Properties predicted by machine learning for real and hypothetical materials (not calculations).

[ML-r2SCAN] amorphous SiO2/HfO2 with a mixed-oxide dipole layer (50% Dy, 50% Gd) (remark: a learned potential made the glass; this method failed a lab check; the HfO2 is largely crystalline): threshold voltage shift ΔV_th = -0.416 V
[ML-r2SCAN] amorphous SiO2/HfO2 with an oxide layer of 75% B and 25% Bi (remark: a learned potential made the glass; this method failed a lab check; the HfO2 is largely crystalline): threshold voltage shift ΔV_th = -0.454 V
[ML-r2SCAN] amorphous SiO2/HfO2 with a mixed-oxide dipole layer (75% Bi, 25% Th) (remark: a learned potential made the glass; this method failed a lab check; the HfO2 is largely crystalline): threshold voltage shift ΔV_th = -0.628 V
[ML-r2SCAN] amorphous SiO2/HfO2 with a mixed-oxide dipole layer (75% Dy, 25% Tl) (remark: a learned potential made the glass; this method failed a lab check; the HfO2 is largely crystalline): threshold voltage shift ΔV_th = -0.589 V
[ML-r2SCAN] (Au,Tm)O_x-inserted amorphous SiO2/HfO2 at a cation dose of 3.6×10¹⁴ cm⁻² (50% Au, 50% Tm) (remark: a learned potential made the glass; this method failed a lab check; the HfO2 is largely crystalline): threshold voltage shift ΔV_th = -0.559 V
[ML-r2SCAN] amorphous SiO2/HfO2 with a mixed-oxide dipole layer (50% Ac, 50% Ge) (remark: a learned potential made the glass; this method failed a lab check; the HfO2 is largely crystalline): threshold voltage shift ΔV_th = -0.412 V
[ML-r2SCAN] amorphous SiO2/HfO2 with an oxide layer of 75% Tb and 25% Ba (remark: a learned potential made the glass; this method failed a lab check; the HfO2 is largely crystalline): threshold voltage shift ΔV_th = -0.723 V
[ML-r2SCAN] amorphous SiO2/HfO2 with a mixed-oxide dipole layer (50% La, 50% Tm) (remark: a learned potential made the glass; this method failed a lab check; the HfO2 is largely crystalline): threshold voltage shift ΔV_th = -0.456 V
[ML-r2SCAN] amorphous SiO2/HfO2 with a mixed-oxide dipole layer (75% Zr, 25% Li) (remark: a learned potential made the glass; this method failed a lab check; the HfO2 is largely crystalline): threshold voltage shift ΔV_th = -0.362 V
[ML-r2SCAN] amorphous SiO2/HfO2 with a mixed-oxide dipole layer (75% Ta, 25% Sc) (remark: a learned potential made the glass; this method failed a lab check; the HfO2 is largely crystalline): threshold voltage shift ΔV_th = -0.119 V
[ML-r2SCAN] amorphous SiO2/HfO2 with a dipole layer of In oxide (10.9×10¹⁴ cations/cm²) (remark: a learned potential made the glass; this method failed a lab check; the HfO2 is largely crystalline): threshold voltage shift ΔV_th = -0.168 V
[ML-r2SCAN] amorphous SiO2/HfO2 with an oxide layer of 75% Mg and 25% Y (remark: a learned potential made the glass; this method failed a lab check; the HfO2 is largely crystalline): threshold voltage shift ΔV_th = -0.366 V
[ML-r2SCAN] amorphous SiO2/HfO2 with a mixed-oxide dipole layer (50% Be, 50% Ce) (remark: a learned potential made the glass; this method failed a lab check; the HfO2 is largely crystalline): threshold voltage shift ΔV_th = -0.318 V
[ML-r2SCAN] amorphous SiO2/HfO2 with a mixed-oxide dipole layer (50% P, 50% Eu) (remark: a learned potential made the glass; this method failed a lab check; the HfO2 is largely crystalline): threshold voltage shift ΔV_th = -0.405 V
[ML-r2SCAN] amorphous SiO2/HfO2 with a mixed-oxide dipole layer (75% Pb, 25% La) (remark: a learned potential made the glass; this method failed a lab check; the HfO2 is largely crystalline): threshold voltage shift ΔV_th = -0.849 V
[ML-r2SCAN] amorphous SiO2/HfO2 with a mixed-oxide dipole layer (75% La, 25% Tl) (remark: a learned potential made the glass; this method failed a lab check; the HfO2 is largely crystalline): threshold voltage shift ΔV_th = -0.785 V
[ML-r2SCAN] amorphous SiO2/HfO2 with a dipole layer of Ra oxide (3.6×10¹⁴ cations/cm²) (remark: a learned potential made the glass; this method failed a lab check; the HfO2 is largely crystalline): threshold voltage shift ΔV_th = -1.120 V
[ML-r2SCAN] amorphous SiO2/HfO2 with an oxide layer of 75% Ge and 25% Sn (remark: a learned potential made the glass; this method failed a lab check; the HfO2 is largely crystalline): threshold voltage shift ΔV_th = -0.081 V
[ML-r2SCAN] amorphous SiO2/HfO2 with an oxide layer of 50% Al and 50% Y (remark: a learned potential made the glass; this method failed a lab check; the HfO2 is largely crystalline): threshold voltage shift ΔV_th = -0.171 V
[ML-r2SCAN] amorphous SiO2/HfO2 with an oxide layer of 50% Al and 50% Sn (remark: a learned potential made the glass; this method failed a lab check; the HfO2 is largely crystalline): threshold voltage shift ΔV_th = 0.047 V
[ML-r2SCAN] amorphous SiO2/HfO2 with a mixed-oxide dipole layer (50% Lu, 50% Sc) (remark: a learned potential made the glass; this method failed a lab check; the HfO2 is largely crystalline): threshold voltage shift ΔV_th = -0.188 V
[ML-r2SCAN] amorphous SiO2/HfO2 with a mixed-oxide dipole layer (75% Ta, 25% Y) (remark: a learned potential made the glass; this method failed a lab check; the HfO2 is largely crystalline): threshold voltage shift ΔV_th = -0.167 V
[ML-r2SCAN] amorphous SiO2/HfO2 with an oxide layer of 50% Yb and 50% Y, at 3.6×10¹⁴ cations/cm² (remark: a learned potential made the glass; this method failed a lab check; the HfO2 is largely crystalline): threshold voltage shift ΔV_th = -0.336 V
[ML-r2SCAN] amorphous SiO2/HfO2 gate stack with TlO_x dipole layer (remark: a learned potential made the glass; this method failed a lab check; the HfO2 is largely crystalline): threshold voltage shift ΔV_th = -1.157 V
[ML-r2SCAN] amorphous SiO2/HfO2 with a mixed-oxide dipole layer (75% Sc, 25% Ra) (remark: a learned potential made the glass; this method failed a lab check; the HfO2 is largely crystalline): threshold voltage shift ΔV_th = -0.479 V
[ML-r2SCAN] amorphous SiO2/HfO2 with a mixed-oxide dipole layer (50% Ge, 50% Dy) (remark: a learned potential made the glass; this method failed a lab check; the HfO2 is largely crystalline): threshold voltage shift ΔV_th = -0.198 V
[ML-r2SCAN] amorphous SiO2/HfO2 with a mixed-oxide dipole layer (75% Ba, 25% Li) (remark: a learned potential made the glass; this method failed a lab check; the HfO2 is largely crystalline): threshold voltage shift ΔV_th = -1.304 V
[ML-r2SCAN] amorphous SiO2/HfO2 with a mixed-oxide dipole layer (75% Ga, 25% Gd) (remark: a learned potential made the glass; this method failed a lab check; the HfO2 is largely crystalline): threshold voltage shift ΔV_th = -0.056 V
[ML-r2SCAN] amorphous SiO2/HfO2 with a mixed-oxide dipole layer (75% Mo, 25% Te) (remark: a learned potential made the glass; this method failed a lab check; the HfO2 is largely crystalline): threshold voltage shift ΔV_th = -0.489 V
[ML-r2SCAN] amorphous SiO2/HfO2 with an oxide layer of 75% Mo and 25% Ca (remark: a learned potential made the glass; this method failed a lab check; the HfO2 is largely crystalline): threshold voltage shift ΔV_th = -0.419 V
[ML-r2SCAN] amorphous SiO2/HfO2 with a mixed-oxide dipole layer (75% Ho, 25% Rb) (remark: a learned potential made the glass; this method failed a lab check; the HfO2 is largely crystalline): threshold voltage shift ΔV_th = -0.762 V
[ML-r2SCAN] amorphous SiO2/HfO2 with an oxide layer of 75% Ta and 25% Al (remark: a learned potential made the glass; this method failed a lab check; the HfO2 is largely crystalline): threshold voltage shift ΔV_th = -0.032 V